ML estimates for possibly hypothetical materials (not simulated directly).

Task: estimate the ML-r2SCAN result for Ag₂MgTiTeS₃ [Cm] (at 300 K).
Answer: lattice contribution to thermal conductivity in the isotopically pure limit 0.87 W m-1 K-1

Q: What does ML-r2SCAN give for NiSeO₄(111) [Cmcm]?
A: The ionization potential (IP) is 7.70 eV.

Q: What does ML-r2SCAN+rVV10 with HSE06 band edges give for the Ta(110)/ML GaTe contact (remark: this method failed a lab check)?
A: The barrier height ΦBn is 0.71 eV.

Q: What does ML-r2SCAN+rVV10 give for K₂SiF₆(111) covered by GaGeTe(0001) (remark: this method failed a lab check)?
A: The work of separation per unit area is 0.19 J/m².